Estimated by a model fitted to DFT

compound  space group  case  method  result
bixbyite In2O3  -  complex of Ag at an In site and W replacing an In atom  ML-predicted HSE06  stabilization energy of the pair in Ag_In(-1) + W_In(+3) → Ag_In–W_In(+2) 1.57 eV
β-Si3N4  -  1NN complex of Ga occupying one N site with Ge occupying one Si site  ML-HSE06  energy lowering upon pairing, Ga_N(+2) + Ge_Si(0) → Ga_N–Ge_Si(+2) 1.13 eV
hexagonal La2O3  -  Re occupying one La site with a single Al atom replacing La as its nearest neighbour  ML-predicted HSE06  complex binding energy with E_F at mid-gap 0.43 eV
m-ZrO2  -  complex of tantalum substituting for zirconium and tantalum replacing a zirconium atom  estimated HSE06  binding energy of the complex formed via Ta_Zr(0) + Ta_Zr(0) + e⁻ → Ta_Zr–Ta_Zr(-1) 0.18 eV
litharge-type SnO  -  B at a Sn site next to substitutional Fe on the Sn sublattice  estimated HSE06  binding energy associated with B_Sn(-1) + Fe_Sn(0) → B_Sn–Fe_Sn(-1) 0.14 eV
rutile SnO2  -  nearest-neighbor pair of interstitial manganese and substitutional fluorine on the oxygen sublattice  ML-predicted HSE06  neutral-state association energy 0.18 eV
zinc-blende InP  F-43m  boron replacing an indium atom paired with a Cu_i interstitial  ML-predicted HSE06  binding energy evaluated at mid-gap 0.19 eV
theta-Al2O3  -  first-neighbour pair formed by As at a site normally held by O and Ba at a site normally held by Al  ML-estimated HSE06  binding energy of the complex formed via As_O(+2) + Ba_Al(0) → As_O–Ba_Al(+2) 3.45 eV
alpha-quartz SiO2  P3221  Ag in place of one Si atom paired with P in place of one Si atom  ML-predicted HSE06  binding energy (positive if they attract) (between neutral defects) 6.36 eV
4H-SiC  -  bromine substituting for silicon beside substitutional arsenic on the silicon sublattice  ML-predicted HSE06  binding energy for As_Si(+1) + Br_Si(+3) → As_Si–Br_Si(+4) -1.4 eV
polar orthorhombic HfO2  -  single Ta atom replacing Hf and an interstitial Cu atom on neighbouring sites  ML-HSE06  reaction energy gain for Ta_Hf(-2) + Cu_i(-1) → Ta_Hf–Cu_i(-3) 0.93 eV
argutite (GeO2)  -  Be on Ge's site next to Ti on Ge's site  ML-HSE06  binding energy of the neutral pair 0.27 eV